Estimates, from a fitted model

ML-estimated electronic permittivity:
Sr2HN = 5.0
LaO(HO3) = 3.32
RbFe(WO4)2 = 3.50
Zn3BAs3 = 10.6
Cr7BO12 = 5.3
Zn3In4S9 = 6.4